Surrogate-model predictions

Within estimated r2SCAN+rVV10, P63/mmc Mg(10-10) on P63/mmc Ti2InN(0001) is found to have a work of separation of 3 J/m².
Within estimated r2SCAN+rVV10, Pca2₁ ZrO₂(100) covered by R3̄ MgPdF₆(011̄2) is found to have a work of separation of 1.2 J/m².
Within estimated r2SCAN+rVV10, Fm3̄m LaSe(100) covered by P2₁/c Co₂Al₉(001) is found to have a work of separation of 1.7 J/m².
Fm3̄m CdF₂(111) covered by Fm3̄m Cu(100) was studied in estimated r2SCAN+rVV10 (remark: this method failed a lab check: work of separation), where its work of separation equals 0.8 J/m².
Pmn2₁ Ag₃PS₄(100) covered by I4̄2m Ag₂BaGeS₄(001) was studied in estimated r2SCAN+rVV10, where its work of separation equals 0.7 J/m².
Within estimated r2SCAN+rVV10, Fm-3m NbC(100) on P63/mmc Ta4AlC3(0001) is found to have a work of separation of 3.9 J/m².
P42/m PdS(001) on I4/mmm Ba2SnO4(001) was studied in estimated r2SCAN+rVV10, where its work of separation equals 1 J/m².
I4/m Hf₅Te₄(110) covered by Pm3̄m TbZn(110) was studied in estimated r2SCAN+rVV10, where its work of separation equals 1.6 J/m².
Within estimated r2SCAN+rVV10, Pm3̄m SmRh(100) covered by I4/m Ta₄N₅(001) is found to have a work of separation of 3.6 J/m².
Within estimated r2SCAN+rVV10, Pm-3m Pd3Sn(111) on I4/mmm TiAl3(112) is found to have a work of separation of 3.5 J/m².
Fm3̄m DyH₂(110) covered by I4/mmm In(001) was studied in estimated r2SCAN+rVV10, where its work of separation equals 1.3 J/m².
P6₃mc CdSe(112̄0) covered by P3̄m1 AgScSe₂(0001) was studied in estimated r2SCAN+rVV10, where its work of separation equals 0.7 J/m².
Within estimated r2SCAN+rVV10, Ca(001) in contact with orthorhombic perovskite-structured YAlO₃(001) (remark: this method failed a lab check: a work of adhesion's change between two substrates) is found to have a work of separation of 1.2 J/m².
Within estimated r2SCAN+rVV10, Pm-3m NdB6(111) on R32 Ni3Se2(11-20) is found to have a work of separation of 2.4 J/m².
Within estimated r2SCAN+rVV10, Cmcm V2B3(010) on Pmmn TaNi3(001) is found to have a work of separation of 4.9 J/m².
Cmc2₁ Ag₂GeS₃(100) covered by P4₁2₁2 Ti₅Si₄(001) was studied in estimated r2SCAN+rVV10 (remark: this method failed a lab check: work of separation), where its work of separation equals 2.2 J/m².
Ag(001) in contact with aluminium diboride-structured YB₂(101̄1) was studied in estimated r2SCAN+rVV10 (remark: this method has passed no lab check, and failed one on pairs that react), where its work of separation equals 2 J/m².
Pnma K2SO4(100) on Pbcn MgNb2O6(100) was studied in estimated r2SCAN+rVV10, where its work of separation equals 1.1 J/m².
Ibam Ba₂ZnAs₂(010) covered by Fm3̄m Co₂MnGa(110) was studied in estimated r2SCAN+rVV10 (remark: this method failed a lab check: work of separation), where its work of separation equals 1.3 J/m².
Within estimated r2SCAN+rVV10, P4/mmm K₂PdCl₄(001) covered by Fm3̄m PbSe(100) is found to have a work of separation of 0.2 J/m².
Fm3̄m Cs₂PtCl₆(110) covered by Fm3̄m Al(110) was studied in estimated r2SCAN+rVV10 (remark: this method failed a lab check: work of separation), where its work of separation equals 0.5 J/m².
R3̄c TeO₃(112̄0) covered by Fm3̄m Co(100) was studied in estimated r2SCAN+rVV10 (remark: this method failed a lab check: work of separation), where its work of separation equals 3.5 J/m².
Within estimated r2SCAN+rVV10, P2₁3 RhSi(110) covered by P4/mmm MnIr(101) is found to have a work of separation of 3.6 J/m².
Fd-3m MgCu2(110) on P63/mmc Ti(0001) was studied in estimated r2SCAN+rVV10, where its work of separation equals 3.7 J/m².
F4̄3m AlAs(110) covered by P6₃/mcm Hf₅Ge₃(101̄0) was studied in estimated r2SCAN+rVV10 (remark: this method failed a lab check: work of separation), where its work of separation equals 2.4 J/m².
P6₃/mmc LiO(101̄0) covered by R3̄m As(0001) was studied in estimated r2SCAN+rVV10 (remark: this method failed a lab check: work of separation), where its work of separation equals 0.3 J/m².
Fddd InOF(011) covered by P2/c InNbO₄(111̄) was studied in estimated r2SCAN+rVV10, where its work of separation equals 1.7 J/m².
Pnma CaH₂(001) covered by I4₁/amd TbVO₄(110) was studied in estimated r2SCAN+rVV10, where its work of separation equals 1 J/m².
F4̄3m InP(100) covered by Pm3̄m TbHg(100) was studied in estimated r2SCAN+rVV10 (remark: this method failed a lab check: work of separation), where its work of separation equals 3 J/m².
Within estimated r2SCAN+rVV10, Fm3̄m Li₂Te(110) covered by Pm3̄m YbIn(110) (remark: this method failed a lab check: work of separation) is found to have a work of separation of 0.8 J/m².
Within estimated r2SCAN+rVV10, Fmmm Cs₂P₃(111) covered by Fm3̄m CaO(100) is found to have a work of separation of 0.3 J/m².
Within estimated r2SCAN+rVV10, F4̄3m BP(110) covered by P3̄m1 PtS₂(0001) is found to have a work of separation of 0.3 J/m².